Surrogate-model predictions

corundum (Al2O3), Cl_i–Hf_Al center by ML-predicted HSE (remark: shallow levels aren't counted) -> (+1/0) defect level above the top of the valence band 3.72 eV
alpha-quartz GeO2, La_Ge–F_O center by surrogate HSE (remark: shallow levels aren't counted) -> (+2/+1) defect level above the top of the valence band 0.67 eV
diamond (C), H_i–Te_C center by ML-predicted HSE -> E_b (energy cost of separating the pair) for E_F at the VBM -1.48 eV
3C-SiC, Fe_i–Te_Si center by estimated HSE -> E_b (energy cost of separating the pair) for neutral defects 0.2 eV
ZnO, Cd_Zn–As_O center by ML-estimated HSE -> E_b (energy cost of separating the pair) for As_O^{-1} + Cd_Zn^{0} -> (As_O–Cd_Zn)^{-1} 0.02 eV
GaN, Mn_Ga–Mn_Ga center by ML-HSE -> E_b (energy cost of separating the pair) for Mn_Ga^{0} + Mn_Ga^{+1} -> (Mn_Ga–Mn_Ga)^{+1} 0.55 eV
InGaZnO4 [P2/m, monoclinic], Hf_In–As_In center, ordered mixed crystal by ML-estimated HSE -> E_b (energy cost of separating the pair) for E_F at the CBM 0.25 eV
Y2O3 [Ia-3], Cl migration by the vacancy mechanism, bixbyite, on O's site, paired with a vacancy of O, charge +1 by ML-r²SCAN -> migration barrier 2.79 eV
zinc-blende ZnS [F-43m, cubic], Nb_Zn–Li_Zn center by estimated HSE (remark: shallow levels aren't counted) -> (0/−1) defect level above the top of the valence band 2.96 eV
Si, Fe_i–Cr_i center by estimated HSE -> E_b (energy cost of separating the pair) for E_F at the CBM 0.56 eV
zinc-blende InP [F-43m], Na on In's site next to a vacancy of In by estimated HSE (remark: shallow levels aren't counted) -> (−3/−4) defect level above the top of the valence band 1.34 eV
HfZrO4 [Pc, monoclinic], P_Hf–Lu_Hf center, ordered mixed crystal by ML-HSE (remark: shallow levels aren't counted) -> (0/−2) defect level above the top of the valence band 4.41 eV
MgO, Cu_i diffusion, q=+2 by ML-estimated r²SCAN -> migration barrier 0.68 eV
ZnSe, As_i diffusion, q=+3 by ML-r²SCAN -> migration barrier 1.03 eV
monoclinic ZrO2 [P2_1/c, monoclinic], Na_i–C_O center by estimated HSE (remark: shallow levels aren't counted) -> (+4/−1) defect level above the top of the valence band 2.73 eV
zinc-blende BN, Co_i diffusion, q=+1 by ML-HSE -> migration barrier 1.35 eV